To the reader: each result here is what a machine-learned model estimates the named functional would give, not a calculation or measurement. Some random noise has been added.

Question: For Mg substituting for Ge at the interface between BaSi (relaxed from COD 2311051) and Ge(111) (remark: an idealized interface), what is the minimum segregation energy (interface minus semiconductor interior, at the most favourable site) in ML-r²SCAN? Answer: -1.1 eV.
With ML-r²SCAN, the minimum segregation energy (interface minus semiconductor interior, at the most favourable site) for Au at an interstitial site at the junction of V3Rh and SiGe(001) (remark: an idealized interface) is about -3.2 eV.
In ML-r²SCAN, the energy of segregation (dopant at the optimal interface site minus dopant in the semiconductor) associated with Gd5Si3 on Ge(111) with a substitutional Zn atom at the interface (remark: an idealized interface) is -1.30 eV.
In the case of Pb on SiGe(110) with substitutional In on the Si site at the interface (remark: an idealized interface), the dopant segregation energy (positive if the dopant prefers the semiconductor interior to every interface site) from ML-r²SCAN is about -1.25 eV.
When Fe at an interstitial site at the plane of contact between amorphous Al0.6Si0.4O1.7 and Si(001) (remark: an idealized interface; a learned potential made the glass) is treated with ML-r²SCAN, the segregation energy (final minus initial energy as the dopant leaves the semiconductor interior for the best interface site) is about -0.24 eV.
The dopant segregation energy that ML-r²SCAN assigns to Hf on Si(110) with a single Mn interstitial at the interface (remark: an idealized interface) is -3.61 eV.
The ML-r²SCAN prediction for the segregation energy of Mg occupying one Si site at the boundary between Si(001) and a film of Lu5Si3 (remark: an idealized interface) is -2.39 eV.
For the segregation energy (best interface site versus semiconductor bulk, negative values favour pile-up) for the B-on-Ge substitution at the junction of PdH and Ge(110) (remark: an idealized interface), the ML-r²SCAN value is -0.3 eV.
Density functional theory with ML-r²SCAN puts the interface segregation energy for the Te-on-Si substitution at the boundary between Si(001) and a film of Tl (hcp) (remark: an idealized interface) at -2.31 eV.
For reference, the ML-r²SCAN interface segregation energy (lowest-energy interface site minus semiconductor bulk site) for an interstitial Au atom at the interface of Hf (hcp) on Si(001) (remark: an idealized interface) is -3.1 eV.
Property: dopant segregation energy; system: the Pd_i defect located at the Si(001)/V3Ir (relaxed from COD 1523683) boundary (remark: an idealized interface); ML-r²SCAN value: -1.9 eV.
With exchange and correlation described by ML-r²SCAN, the segregation energy for As at a site normally held by Ge at the interface that Ge(110) forms with IrGe (remark: an idealized interface) is -1.8 eV.
For reference, the ML-r²SCAN segregation energy (best interface site versus semiconductor bulk, negative values favour pile-up) for an interstitial Ru atom at the junction of MoSi2 (MoSi2 type) and Ge(110) (remark: an idealized interface) is -2.31 eV.
What does ML-r²SCAN give for the dopant segregation energy (positive if the dopant prefers the semiconductor interior to every interface site) of a substitutional Be atom at the interface of CaSi on Si(110) (remark: an idealized interface)? about -1.6 eV.
With the ML-r²SCAN functional, the interfacial dopant segregation energy for a substitutional In atom at the boundary between Ge(111) and a film of Al (remark: an idealized interface) works out to -0.54 eV.
We report the ML-r²SCAN interfacial dopant segregation energy for Zn on the Si sublattice at the junction of amorphous CaO and Si(001) (remark: an idealized interface; a learned potential made the glass) as 0.16 eV.
For reference, the ML-r²SCAN energy of segregation (dopant at the optimal interface site minus dopant in the semiconductor) for an interstitial vanadium atom at the Si(001) face beneath a layer of amorphous In0.9P0.1O1.6 (remark: an idealized interface; a learned potential made the glass) is -3.3 eV.
Question: For one Sc atom in an interstitial position at the boundary between Si(110) and a film of PtSn4 (remark: an idealized interface), what is the bulk-to-interface segregation energy in ML-r²SCAN? Answer: -2.5 eV.
